Machine-learning estimates, not calculations

ML-estimated r2SCAN predicts that interstitial vanadium diffusion in GaAs (gallium monoarsenide) (1+ charge state) has a migration barrier of 0.9 eV. estimated HSE06 gives the In–Ca complex (In_Sc–Ca_Sc) in C-type scandium sesquioxide (remark: shallow levels aren't counted) a (1-/3-) defect level above the top of the valence band of 5.66 eV. ML-estimated HSE06 predicts that the Te–Nb complex (Te_N–Nb_Al) in AlN (aluminium nitride) has a complex binding energy (energy cost of separating the pair) for neutral defects of 1.64 eV. ML-HSE06 predicts that the Be–P complex (Be_i–P_Al) in theta-aluminum(III) oxide has a complex binding energy (energy cost of separating the pair) for neutral defects of 2.45 eV. ML-predicted HSE06 predicts that the N–Hf complex (N_O–Hf_Ti) in rutile titanium(IV) oxide (remark: shallow levels aren't counted) has a (5+/4+) defect level above the top of the valence band of 1.53 eV. surrogate r2SCAN predicts that interstitial W diffusion in GaP (gallium monophosphide) (6+ charge state) has a migration barrier of 2.55 eV. ML-estimated HSE06 predicts that the C–Sn complex (C_i–Sn_Ga) in monoclinic gallium sesquioxide has a complex binding energy (energy cost of separating the pair) for (Sn_Ga–C_i)¹⁺ formed from Sn_Ga¹⁺ + C_i⁰ of 0.07 eV. ML-r2SCAN predicts that diffusion of Si-site Mn via Si vacancies in C54 titanium disilicide (Fddd) has a migration barrier of 1.25 eV. surrogate HSE06 predicts that the Lu–Cd complex (Lu_Ge–Cd_Ge) in rutile germanium(IV) oxide (P4_2/mnm) has a complex binding energy (energy cost of separating the pair) for neutral defects of 0.85 eV. estimated HSE06 gives the Mn–Zn complex (Mn_i–Zn_Ca) in α-calcium difluoride (remark: shallow levels aren't counted) a (1-/2-) defect level below the bottom of the conduction band of 1.15 eV. ML-predicted HSE06 gives the Sr–Ca complex (Sr_Hf–Ca_Zr) in monoclinic HfZrO4 (hafnium zirconate) (Pc) (an ordered alloy) (remark: shallow levels aren't counted) a (0/2-) defect level below the bottom of the conduction band of 4.27 eV. ML-estimated HSE06 predicts that the P–C complex (P_B–C_N) in c-boron nitride has a complex binding energy (energy cost of separating the pair) for Fermi level at the conduction band minimum of 0.81 eV. ML-HSE06 gives the Cu–C complex (Cu_i–C_Si) in 3C-carborundum (F-43m) a complex binding energy (energy cost of separating the pair) for (C_Si–Cu_i)¹⁺ formed from C_Si⁰ + Cu_i¹⁺ of 0.77 eV. surrogate HSE06 predicts that Ge migration by the interstitial mechanism in ZrO2 (P42/nmc) (tetragonal, charge +2) has a migration barrier of 1.77 eV. ML-estimated HSE06 gives the Ca–Au complex (Ca_Si–Au_Si) in Si (elemental silicon) a complex binding energy (energy cost of separating the pair) for Fermi level at the conduction band minimum of 1.21 eV. ML-estimated HSE06 predicts that the K–S complex (K_i–S_C) in cubic diamond (carbon) has a complex binding energy (energy cost of separating the pair) for (S_C–K_i)⁰ formed from S_C¹⁻ + K_i¹⁺ of 2.46 eV.